Machine-learning estimates for real and hypothetical materials (not simulated directly):

We ran ML-HSE06 hybrid DFT on antisite Ca on the Ag sublattice in tetragonal AgCa2GaTe4 (I-42m) (remark: further charges may be stable) and found that its transition level above valence band (+1/0) is 2.01 eV.
We ran ML-r²SCAN+rVV10 on cubic BaCd3Se4 (Pm-3m) and found that its shear modulus is 24.6 GPa.
When orthorhombic Ti4ZnSi2B4 (Cmmm) is calculated with an ML model of the bands' velocities (r²SCAN, with PBEsol's spin-orbit correction), the plasma energy in r2SCAN is 2.95 eV.
When a neutral Ga vacancy in orthorhombic Nd2ZnGa3 (Fmmm) (Ga-rich conditions) is calculated with ML-r2SCAN meta-GGA, the defect formation energy is 2.23 eV.
When orthorhombic ScTi (Pmmm) is calculated with ML-PBEsol + SOC, the resistivity at 300 K is 111 μΩ cm.
We ran ML-HSE06 with spin-orbit coupling where it matters, averaged at 300 K, over all directions on ZnBeSe2 (R3m) (carriers: holes) and found that its mean hole mass in HSE06 is 0.54 mₑ.
We ran ML-r²SCAN+rVV10 on cubic ordered ZnS0.25Se0.75 (P-43m) (remark: without LO-TO splitting) and found that its top optical phonon is 285 cm⁻¹.
When cubic Mg2RhGa (F-43m) is calculated with ML-r2SCAN meta-GGA, the predicted band gap is 0.00 eV.
When Pnma BaCu2S2(100) on R-3 MgPdF6(01-12), fit 2 is calculated with ML-r²SCAN+rVV10 with HSE06 band edges, the valence offset (film less substrate) is 3.14 eV.
We ran ML-r²SCAN+rVV10 with HSE06 band edges on Fd-3m LaMg2(111) on F-43m CdTe(100) (remark: this method failed a lab check) and found that its electron barrier is 0.12 eV.
When tetragonal La3Mg3Ga2Rh (P4mm) is calculated with ML-r2SCAN meta-GGA, the bulk modulus is 53 GPa.
We ran ML-r2SCAN meta-GGA on Si0.57Sr0.43O0.8N0.51 glass (remark: a learned potential made the glass) and found that its formation energy is -2.36 eV/atom.
When Sn16Te84 glass (at.%) is calculated with ML-r²SCAN with HSE06's shift (remark: a learned potential made the glass; this method failed a lab check), the predicted Tauc gap is 0.28 eV.
When Nb2O5–SrO–SiO2 glass (72.4 mol% Nb2O5, 19 mol% SrO, 8.6 mol% SiO2) is calculated with ML-r²SCAN+rVV10 (remark: a learned potential made the glass), the density is 4.22 g/cm³.
We ran ML-r²SCAN+rVV10 on rhombohedral ScNb3O6 (R32) and found that its shear modulus is 107 GPa.
When the InSb/InxAl1−xAs (x = 0.4375) heterojunction on Hg0.625Zn0.375Se(110) is calculated with ML-HSE06 + SOC (remark: this method failed a lab check), the hole barrier from the first layer into the second is 1.33 eV.
We ran ML-r2SCAN meta-GGA on triclinic Ti15AlO24 (P1) and found that its shear modulus is 78 GPa.
When tetragonal Ca2Au9Zn3 (P4/nmm) is calculated with ML-r2SCAN meta-GGA, the plasma frequency is 5.17 eV.
When the VCoSi/Si (110) contact is calculated with ML-r²SCAN with HSE06 band edges (remark: this method failed a lab check), the electron barrier is 0.51 eV.
We ran ML-r2SCAN meta-GGA on the (012) surface of C15H18N2O2S (P-1) and found that its surface energy is 0.07 J/m².
When interstitial Mn in PdSnSe3 (C2/m) is calculated with an ML model of the study of a defect (r²SCAN+rVV10, against HSE06's band edges) (remark: further charges may be stable), the defect's formation energy in mid-gap, under the growth that favours it is 0.94 eV.
We ran ML-r2SCAN meta-GGA on amorphous Ge65B19Se11Nb5 oxide (remark: a learned potential made the glass) and found that its static dielectric constant is 5.84.
We ran ML-r²SCAN+rVV10 on RuO2 (100) deposited on ZrSe2 (0001) (remark: this method failed a lab check) and found that its work of separation is 0.32 J/m².
We ran ML-r²SCAN+rVV10 on an Al3Sc (111) coating on BeAl2O4 (101) (remark: this method failed a lab check) and found that its work of separation is 1.38 J/m².
We ran ML-r²SCAN+rVV10 with HSE06 band edges on a film of SrMg (111) on Cu3VS4 (110) (remark: this method failed a lab check) and found that its electron barrier is 0.45 eV.
We ran ML-r²SCAN+rVV10 on BaSi2O5 (100) deposited on ZnPdF6 (01-12) (remark: this method failed a lab check) and found that its work of separation is 0.37 J/m².
When monoclinic VIr4Os2Pd (P2_1) is calculated with ML-r2SCAN meta-GGA, the predicted band gap is 0.00 eV.
When rhombohedral La2Pt2Fe15 (R-3m) is calculated with ML-r2SCAN meta-GGA, the predicted band gap is 0.00 eV.
We ran ML-r2SCAN meta-GGA on K6Mg3Sc4Pt6O24 (C2/m) and found that its hole mass is 3.6 m_e.
When the (001) surface of HfZrRh6 (Fd-3m) is calculated with ML-r2SCAN meta-GGA, the work function is 4.45 eV.
We ran ML-HSE06 hybrid DFT on alunite (KAl3(SO4)2(OH)6) and found that its electronic permittivity is 2.43.
When monoclinic SrAu2Al3 (C2/m) is calculated with ML-r2SCAN meta-GGA, the predicted band gap is 0.00 eV.